Ra$_{2}$CaC$_{6}$O$_{6}$N$_{6}$ (#148)
functional: ML-DFT-HSE06
estimated energy gap: 6.03 eV

MoMn$_{2}$P$_{12}$ (#157)
functional: ML-DFT-HSE06
estimated energy gap: 0.51 eV

ZrWO4 (I41/amd)
functional: ML-DFT-HSE06
estimated energy gap: 2.82 eV

Ca3O2F4 (Cmmm)
functional: ML-DFT-HSE06
estimated energy gap: 5.58 eV

Ba$_{3}$Lu$_{2}$Ti$_{3}$Ni$_{5}$As$_{8}$ (#2)
functional: ML-DFT-HSE06
estimated energy gap: 0.03 eV

C$_{7}$Li$_{8}$Se$_{3}$ (#19)
functional: ML-DFT-HSE06
estimated energy gap: 2.39 eV

Mg8Ga15RuO32 (R-3m)
functional: ML-DFT-HSE06
estimated energy gap: 2.42 eV

NaCu$_{3}$F$_{7}$ (#15)
functional: ML-DD-r2SCANH with spin-orbit coupling
estimated energy gap: 6.27 eV

CuBe2GaS4 (I-42m)
functional: ML-DFT-HSE06
estimated energy gap: 3.35 eV

Rb$_{2}$TeO$_{2}$ (#36)
functional: ML-DFT-HSE06
estimated energy gap: 3.09 eV

GeSe (#9)
functional: ML-DFT-HSE06
estimated energy gap: 1.13 eV

Y2ZnTe4 (Pnma)
functional: ML-DFT-HSE06
estimated energy gap: 1.76 eV